# Values estimated by a neural network for materials that may not exist (not simulated directly)

Calculations on BiOCl monolayer/TiN (100) with ML-r²SCAN+rVV10 with HSE06 band edges (remark: this method failed a lab check) yield an electron barrier of -0.6 eV.
With ML-r²SCAN+rVV10 with HSE06 band edges, we obtain for Bi2Se3 monolayer/Ru (11-20) (remark: this method failed a lab check) an electron barrier of -0.4 eV.
Calculations on MoS2 monolayer/IrTe2 with ML-r²SCAN+rVV10 with HSE06 band edges (remark: this method failed a lab check) yield an electron barrier of 0.8 eV.
With ML-r²SCAN+rVV10 with HSE06 band edges, we obtain for BiOCl monolayer/Cd (10-10) (remark: this method failed a lab check) an electron barrier of -0.3 eV.
Calculations on monolayer PtS2 on TiC(100) with ML-r²SCAN+rVV10 with HSE06 band edges (remark: this method failed a lab check) yield an electron barrier of 0.7 eV.
Calculations on monolayer GaS on Mg(10-10) with ML-r²SCAN+rVV10 with HSE06 band edges (remark: this method failed a lab check) yield an electron barrier of 0.3 eV.
Calculations on PtTe2 monolayer/AuAl2 (111) with ML-r²SCAN+rVV10 with HSE06 band edges (remark: this method failed a lab check) yield an electron barrier of 0.8 eV.
With ML-r²SCAN+rVV10 with HSE06 band edges, we obtain for Sb2Te3 monolayer/Sn (100) (remark: this method failed a lab check) an electron barrier of -0.1 eV.
With ML-r²SCAN+rVV10 with HSE06 band edges, we obtain for MoS2 monolayer/NbSe2 (remark: this method failed a lab check) an electron barrier of 1.4 eV.
With ML-r²SCAN+rVV10 with HSE06 band edges, we obtain for phosphorene monolayer/Al (100) (remark: this method failed a lab check) an electron barrier of 0.5 eV.
With ML-r²SCAN+rVV10 with HSE06 band edges, we obtain for α-In2Se3 monolayer (tetrahedral In down)/Rh (100) (remark: this method failed a lab check) an electron barrier of 0.1 eV.
Calculations on WSi2N4 monolayer/Sn (101) with ML-r²SCAN+rVV10 with HSE06 band edges (remark: this method failed a lab check) yield an electron barrier of 1.1 eV.